CuHg2Be2GaTe6 (space group P2221), interstitial H; an ML model of the study of a defect (r2SCAN+rVV10, against HSE06's band edges) (remark: further charges may be stable); defect formation energy E_f (E_F at midgap, most favorable chemical potentials) 1.72 eV
MgNiO6Y2 (space group No. 148); ML-HSE06; estimated band-gap energy 3.10 eV
Zn0.25Cd0.5Mg0.25S/GaAs0.4375Sb0.5625 on GaAs(110); ML-HSE06 + SOC (remark: this method failed a lab check); valence band step from GaAs0.4375Sb0.5625 to Zn0.25Cd0.5Mg0.25S -2.36 eV
Ba2Cu2Te3 (space group No. 12), H_i; an ML model of the study of a defect (r2SCAN+rVV10, against HSE06's band edges) (remark: further charges may be stable); defect formation energy E_f (E_F at midgap, most favorable chemical potentials) 1.23 eV
AsBa3FeGe3O9 (space group No. 149); ML-r2SCAN; ε(0) 14.6
Cl4CsNbO (space group No. 5); ML-r2SCAN+rVV10; effective mass of electrons 3.3 m0
non-crystalline Hf14.1Al11.5La11.5O62.8; ML-r2SCAN (remark: a learned potential made the glass); static relative permittivity ε_r 18.0
MgZn2-type Tc2Zr; ML-r2SCAN; ρ(300 K) 92 micro-ohm cm
Mg12S16Sr3 (space group No. 161); ML-r2SCAN (remark: without LO-TO splitting); highest Γ-point phonon frequency 421 cm-1
Ge2HfO6 (space group No. 15), N_O, under the most favorable growth conditions for the defect; ML-r2SCAN with HSE06 band edges (remark: further charges may be stable); formation energy with the Fermi level at midgap 2.69 eV
amorphous Y0.9Hf0.1O1.55 on SiGe3; ML-r2SCAN with hybrid band edges (remark: a learned potential made the glass; this method failed a lab check); CBO (Y0.9Hf0.1O1.55 relative to SiGe3) 2.22 eV
Ag7As9Bi8 (space group No. 6); ML-r2SCAN; modulus of rigidity 18.4 GPa